Machine-learning estimates, not calculations

With ML-HSE06, we obtain for a complex of an As_N substitution and W in place of one Ga atom in alpha-GaN a fixed-charge binding energy for As_N(0) + W_Ga(+2) → As_N–W_Ga(+2) of 0.43 eV.
With ML-estimated HSE06, we obtain for Ag on Zr's site next to Mo on Zr's site in baddeleyite (ZrO2) (remark: shallow levels aren't counted) a ε(+1/0) measured down from the conduction band edge of 3.94 eV.
Calculations on one Se atom in place of a host S atom immediately neighbouring the Mo_W substitutional defect in bulk 2H-WS2 with surrogate HSE06 yield a binding energy (Fermi level at the conduction band's bottom) of -0.1 eV.
Calculations on mobile interstitial P [+5] in Y2O3 [Ia-3] (bixbyite) with ML-predicted r2SCAN yield a rate-limiting migration barrier of 2.52 eV.
Calculations on a single Si atom replacing Al paired with one W atom in place of a host Al atom at nearest-neighbour distance in α-Al2O3 with ML-predicted HSE06 (remark: shallow levels aren't counted) yield a location of ε(-2/-3) above the valence band edge of 7.62 eV.
With ML-estimated HSE, we obtain for vanadium migration by the interstitial mechanism in La2O3 [P-3m1] (hexagonal, charge +3) a migration barrier of 1.52 eV.
With ML-estimated HSE06, we obtain for substitutional C on the O site and a single H interstitial on neighbouring sites in rutile SnO2 a binding energy when E_F lies at mid-gap of -0.22 eV.
Calculations on the Ga_In-H_i complex in zinc-blende InP with ML-predicted HSE06 yield an association energy for Ga_In(0) + H_i(-1) → Ga_In–H_i(-1) of 0.22 eV.
With surrogate HSE06, we obtain for W on Zn's site next to a vacancy of Zn in cubic ZnSe a binding energy associated with W_Zn(+1) + v_Zn(-2) → W_Zn–v_Zn(-1) of 0.9 eV.
With surrogate r2SCAN, we obtain for Ti interstitial, q = +3 in HfO2 (polar orthorhombic) a diffusion barrier of 2.78 eV.
With ML-predicted HSE06, we obtain for a complex of the N-on-S substitution and the C_Mo substitutional defect at nearest-neighbour separation in 2H-MoS2 [P63/mmc] (remark: shallow levels aren't counted) a -1/-2 ionization level above the VBM of 1 eV.
With ML-estimated HSE06, we obtain for a nearest-neighbor pair of S in place of one C atom and In replacing a C atom in beta-SiC (remark: shallow levels aren't counted) a ε(+3/+2) above the valence band maximum of 0.26 eV.
Calculations on the +1 state of interstitial Fe in bixbyite In2O3 with ML-estimated HSE06 yield a kinetic barrier to long-range diffusion of 0.57 eV.
With ML-predicted r2SCAN, we obtain for interstitial S with charge +1 in ZnTe (zinc-blende) a rate-limiting migration barrier of 0.81 eV.
Calculations on the In interstitial, q = +3 in fluorite CaF2 with ML-r2SCAN yield a kinetic barrier to long-range diffusion of 2.29 eV.
With ML-predicted HSE06, we obtain for Te at an O site beside Ge in place of one Ga atom in β-Ga2O3 a binding energy (positive if they attract) (Ge_Ga(+1) + Te_O(+4) → Ge_Ga–Te_O(+5)) of -1.43 eV.